Surrogate-model predictions

diamond-cubic Ge [Fd-3m], first-neighbour pair formed by a single Bi atom replacing Ge and F occupying one Ge site by ML-estimated HSE06 (remark: shallow levels aren't counted) -> ε(0/-1) − E_V 0.65 eV
β-Si3N4 [P63/m], complex of substitutional scandium on the silicon sublattice and an oxygen atom at an interstitial site by ML-predicted HSE06 -> binding energy with the Fermi level at the conduction band's bottom -0.44 eV
zinc-blende GaAs [F-43m], Si replacing an As atom beside K at a Ga site by estimated HSE06 (remark: shallow levels aren't counted) -> location of ε(0/-1) above the valence band edge 0.31 eV
LiTaO3 [R3c], mobile interstitial H in charge state -1, rhombohedral by surrogate HSE06 -> migration energy 0.72 eV
quartz-type GeO2, F in place of one O atom paired with a Mn interstitial by ML-HSE06 (remark: shallow levels aren't counted) -> ε(+3/+2) − E_V 2.06 eV
β-Ga2O3, C on O's site next to interstitial O by ML-HSE06 -> binding energy for E_F pinned at the host's own trapped hole's level 1.03 eV
HfO2 [Pca21], Sn_Hf-Zr_Hf pair by surrogate HSE06 -> binding energy for Sn_Hf(-2) + Zr_Hf(0) → Sn_Hf–Zr_Hf(-2) 0.07 eV
wurtzite ZnO, V_Zn-Co_i pair by surrogate HSE06 (remark: shallow levels aren't counted) -> E(+2/+1) − E_VBM 0.08 eV
c-Si, Pd on Si's site next to Re on Si's site by ML-predicted HSE06 (remark: shallow levels aren't counted) -> 0/-1 level, VBM-referenced 0.96 eV
BAs [F-43m], vacancy-mediated Be diffusion, zinc-blende, on B's site, paired with a vacancy of B, charge +2 by ML-predicted r2SCAN -> migration barrier 3.07 eV
2H-MoS2 [P63/mmc], nearest-neighbor pair of Fe substituting for Mo and F replacing a S atom by ML-predicted HSE06 -> reaction energy gain for F_S(0) + Fe_Mo(0) → F_S–Fe_Mo(0) 0.07 eV
zinc-blende ZnSe, Al on Zn's site next to Fe on Zn's site by estimated HSE06 -> energy released by the reaction Al_Zn(+1) + Fe_Zn(0) → Al_Zn–Fe_Zn(+1) 0.12 eV
4H-SiC [P63mc], Be substituting for Si immediately neighbouring one I atom in place of a host C atom by ML-predicted HSE06 -> equilibrium binding energy at the valence band's top 2.92 eV
zinc-blende ZnS, -1 state of Y substituting Zn and migrating via a Zn vacancy by ML-estimated r2SCAN -> diffusion barrier 1.57 eV
theta-Al2O3, complex of a Ti atom occupying an Al site and interstitial Na by surrogate HSE06 -> binding energy (positive if they attract) (Ti_Al(0) + Na_i(+1) → Ti_Al–Na_i(+1)) 0.14 eV
cubic Sc2O3 [Ia-3], complex of Ge replacing a Sc atom and an extra, interstitial Co atom by ML-predicted HSE06 (remark: shallow levels aren't counted) -> energy of the +3/+2 transition above the valence band top 2.47 eV
rutile SnO2 [P42/mnm], Mn on Sn's site next to Zn on Sn's site by estimated HSE06 (remark: shallow levels aren't counted) -> energy of the +2/+1 transition above the valence band top 0.07 eV
wurtzite AlN, complex of a Be_Al substitution and substitutional Si on the N sublattice by ML-HSE06 (remark: shallow levels aren't counted) -> +1/0 ionization level above the VBM 1.93 eV
wurtzite GaN, complex of Cl occupying one N site and As at a site normally held by N at nearest-neighbour separation by surrogate HSE06 -> pair binding energy for a Fermi level at mid-gap 0.03 eV
c-BN, Be_i interstitial beside zirconium on the boron site by ML-HSE06 -> equilibrium binding energy at the conduction band's bottom 1.89 eV
CaF2 [Fm-3m], migration of interstitial S, fluorite-type, charge 0 by ML-predicted r2SCAN -> migration barrier 0.62 eV
tetragonal SrTiO3, +1 state of interstitial F atoms by estimated HSE06 -> diffusion barrier 2.29 eV
Cu2O [Pn-3m], Mn in interstitial configuration carrying total charge 0, cuprite by ML-predicted HSE06 -> energy barrier for diffusion (excluding formation) 0.3 eV
In0.5Ga0.5As, with In and Ga in alternate (001) planes (the real alloy is mostly random), F_As-Ti_Ga complex by ML-HSE06 (remark: shallow levels aren't counted) -> ε(+3/+1) − E_V 0.08 eV
monoclinic ZrO2, nearest-neighbour configuration of an extra C atom between lattice sites and substitutional Cl on the O site by ML-predicted HSE06 -> binding energy (positive if they attract) (Cl_O(+1) + C_i(+4) → Cl_O–C_i(+5)) -0.32 eV
periclase (MgO), P_O substitution next to Sc at a Mg site by estimated HSE06 -> binding energy (positive if they attract) (P_O(-1) + Sc_Mg(+1) → P_O–Sc_Mg(0)) 0.86 eV
rutile TiO2 [P42/mnm], La_Ti-C_i pair by ML-HSE06 -> binding energy with pair and constituents neutral 2.51 eV
α-quartz SiO2, S_O-Sb_Si complex by ML-predicted HSE06 -> fixed-charge binding energy (q = -1) 1.24 eV
InP, vacancy-assisted S on P sites (with V_P) carrying total charge -2, zinc-blende by surrogate HSE06 -> kinetic barrier to long-range diffusion 2.37 eV
wurtzite BeO [P63mc], In at a Be site paired with Ti in place of one Be atom by ML-predicted HSE06 (remark: shallow levels aren't counted) -> -2/-3 level below the conduction band minimum 0.47 eV
HfSiO4 [I41/amd], Na_i interstitial beside substitutional indium on the hafnium sublattice by estimated HSE06 -> binding energy (positive if they attract) (In_Hf(0) + Na_i(+1) → In_Hf–Na_i(+1)) 0.33 eV
ZrSiO4 [I41/amd], Ti on Zr's site next to interstitial Ni by estimated HSE06 -> fixed-charge binding energy for Ti_Zr(0) + Ni_i(+3) → Ti_Zr–Ni_i(+3) 0.47 eV